| formula | space group | system | theory | remark | result |
|---|---|---|---|---|---|
| Si0.53Y0.28Al0.19O1.54N0.15 glass | - | - | ML-r²SCAN | a learned potential made the glass | formation energy -3.02 eV/atom |
| a-Y0.8Ho0.2O1.5/1L-MoTe2 | - | - | ML-r2SCAN with hybrid band edges | a learned potential made the glass; this method failed a lab check; 4f levels left out | electron tunneling barrier 2.80 eV |
| LaS | P63/mmc | (10-11) surface | ML-r²SCAN | - | surface formation energy 0.88 J/m² |
| TmRhIn | R-3m | - | ML-r²SCAN | - | shear modulus G 33.7 GPa |
| Fe19Ge12 | C2, #5 | - | ML-r²SCAN | without LO-TO splitting | highest optical phonon frequency at Γ 331 cm^-1 |
| HfRh on GaN(0001) | - | - | ML-r2SCAN with HSE06 band edges | this method failed a lab check | n-type SBH 0.67 eV |
| ZrO2–MgO–In2O3 glass (49.4 mol% ZrO2, 38.2 mol% MgO, 12.4 mol% In2O3) | - | - | ML-r2SCAN+rVV10 | a learned potential made the glass | modulus of elasticity 127 GPa |
| C2Ta3 | R32, #155 | - | ML-r2SCAN+rVV10 | - | E_f -0.67 eV/atom |
| BMn2Rh6 | Fm-3m, #225 | Mn–Rh exchange defect, charge: 0 | ML-r²SCAN | - | E_f (close antisite pair) 0.91 eV |
| Mg2Be4Ge2Te3Se5 | P3m1 | - | ML-r²SCAN | - | clamped-ion permittivity ε∞ computed with the r2SCAN functional 8.9 |
| SrMgCu2O4 | P63mc | - | ML-r²SCAN | - | effective mass of electrons 2.19 m0 |
| glassy Zr39Cu37P24 (at.%) | - | - | ML-r²SCAN | a learned potential made the glass | ρ 6.73 g/cm³ |
| Co2CsO18P6 | C2/m, #12 | - | ML-HSE | - | predicted energy band gap 0.44 eV |
| Fe3Ru on amorphous Al2O3 | - | - | ML-r²SCAN | a learned potential made the glass | unrelaxed W_sep 1.80 J/m² |
| YF3(010) (β-YF3 structure)/Ba(110) interface | - | - | ML-r2SCAN+rVV10 with HSE06 band edges | - | n-type SBH 1.95 eV |
| a-HfO2 with a crystalline Cr3W metal gate, with 2 interfacial O atoms per nm² | - | - | ML-r²SCAN | a learned potential made the glass; this method failed a lab check | effective work function 4.06 eV |